Machine-learning estimates, not calculations

Crystal & Space group & Case & Functional & Remark & Result \\
\hline
wurtzite AlN & P63mc & Li_Al substitutional defect and a single N interstitial side by side & surrogate HSE06 & shallow levels aren't counted & position of the +3/+2 level above the VBM 0.12 eV \\
monoclinic HfO2 & P21/c & 1NN complex of the Fe interstitial with the Ca-on-Hf substitution & ML-estimated HSE06 & shallow levels aren't counted & location of ε(0/-1) above the valence band edge 2.9 eV \\
Hf0.5Zr0.5O2 in hafnia's polar orthorhombic form, with Hf and Zr in alternate (001) planes & - & B on Hf's site next to interstitial Cu & ML-predicted HSE06 & shallow levels aren't counted & thermodynamic charge transition level (+1/0) from the valence band 2.78 eV \\
wurtzite GaN & P63mc & V_N-Ni_i pair & ML-estimated HSE06 & shallow levels aren't counted & (+2/+1) level measured from the valence band maximum 1.17 eV \\